crystal; space group; system; method; remark; result
a-HfSiO4–crystalline WC interface; -; -; ML-r2SCAN; "a learned potential made the glass; this method failed a lab check"; effective work function 4.52 eV
amorphous Al75Ta13Y12 oxide; -; -; ML-r2SCAN; a learned potential made the glass; formation energy -3.18 eV/atom
RbBaSrH3S; P-1; -; ML-r2SCAN; -; shear modulus 14.2 GPa
Si0.0625Ge0.84375Sn0.09375/Al0.3125Ga0.6875As0.8125Sb0.1875 heterojunction, pseudomorphic on GaAs0.375P0.625(001); -; -; ML-HSE06 + SOC; this method failed a lab check; electron barrier from the first layer into the second 0.23 eV
Nd2Mo2O7; Fd-3m; pair of Nd_Mo and Mo_Nd antisite defects, charge: 0; ML-r2SCAN; -; energy to exchange two nearby atoms 2.80 eV
ZnIrF6; R-3; temperature: 300 K; ML-r2SCAN; -; isotopically pure lattice thermal conductivity 5.3 W/(m K)
Dy5CoSb2; Pnma; -; ML-r2SCAN+rVV10; 4f levels left out; predicted band gap 0.00 eV
Ta3B2(110) [P4/mbm] on MgO(100) [Fm-3m]; -; -; ML-r2SCAN+rVV10 with HSE06 band edges; this method failed a lab check; electron barrier 2.60 eV
amorphous Ta76Mg24 oxide; -; -; ML-r2SCAN+rVV10; a learned potential made the glass; Young's modulus 99 GPa
SrSnSiO5; C2/c; temperature: 300 K; ML-r2SCAN; -; isotopically pure lattice thermal conductivity 3.3 W/(m K)
KGeB3; Cmcm; missing B atom; ML-DD-RSH-CAM; further charges may be stable; transition level above valence band (0/-1) 1.35 eV
amorphous Ag82Zr18 oxide; -; -; ML-r2SCAN+rVV10; a learned potential made the glass; density 7.23 g/cm³
TiN(001)–SrSnO3(001) interface; -; -; ML-r2SCAN+rVV10; this method failed a lab check; work of separation 2.04 J/m²
1L SnSe2/RuO2(110) interface; -; -; ML-r2SCAN+rVV10; -; unrelaxed work of separation 0.38 J/m²
a-Al2O3–TiTa interface; -; -; ML-r2SCAN; "a learned potential made the glass; this method failed a lab check"; effective work function 3.75 eV
amorphous In24.1Nb8.8Ga3.6O63.5; -; -; ML-r2SCAN+rVV10; a learned potential made the glass; Young's modulus 101 GPa